Estimated by a model fitted to DFT

monoclinic HfO2 (space group P21/c), Si on Hf's site next to interstitial Cr by ML-hybrid DFT (HSE06) (remark: shallow levels aren't counted) → triple donor level (2+/3+) below E_c 3.5 eV